Estimates, from a fitted model

# ML-estimated band-gap energy [eV]; ML-estimated Young's modulus [GPa]; ML-estimated mean atomic volume [Å^3]; ML-estimated bulk modulus [GPa]; ML-estimated heat conductivity [W/(m K)]
Zr0.75Ti0.25PN3 = 2.60, 248, 11.17, 170, 6.4
Cs0.2Ba2Tl1.8O5 = 2.09, 81, 18.18, 80, 1.21
ErScFe2O6 = 1.83, 218, 11.03, 180, 4.54
Sb1.85Cu0.15O3 = 2.36, 57, 16.07, 41, 2.36
monoclinic Rb0.05Tl0.95AsSe2 [No. 7] = 1.42, 25.8, 27.9, 20, 0.53
Ba2Mn0.96Cu0.04Ag1.86Se2O2 = 1.23, 81, 20.2, 60, 1.19
SnGa2SiS6 = 2.45, 45.8, 22.9, 31, 1.11
BAs0.98Bi0.02 = 1.71, 273, 13.85, 140, 531
Al4DyLiH16 = 4.57, 52, 10.88, 29, 3.65
Hg0.92Cd0.08Se = 0.58, 39.0, 28.1, 54, 0.85
AgK3S0.2Se7.8Sn3 = 1.80, 27.0, 30.0, 19, 0.53
Tl4Pb0.6Sn0.4Se3 = 0.43, 40.0, 28.9, 31, 0.397
BiBr0.9I0.1O = 2.29, 54, 21.3, 42, 0.88
PdLa2BaO5 = 2.63, 140, 15.47, 120, 2.06
CdPrKSe3 = 2.44, 40.6, 29.6, 28, 1.06
Sn3AgCs3Se8 = 1.77, 23.5, 34.0, 16, 0.400
Na3Nd2ZrSbS9 = 2.02, 50, 23.9, 40, 0.78
GaSe0.65Te0.35 = 1.78, 45.0, 26.2, 35, 7.5
FeNbGd2O7 = 2.37, 188, 12.34, 170, 1.93
Cu2GeSe0.2S2.8 = 1.56, 80, 18.78, 78, 1.49
InAs0.46P0.54 = 0.89, 79, 26.4, 63, 17.8
LiRb2PS4 = 3.59, 21.6, 26.7, 20, 0.88
Cs2TeK2S4 = 2.19, 20.7, 35.1, 15, 0.58
MnGeP2 = 1.26, 91, 20.0, 70, 13.2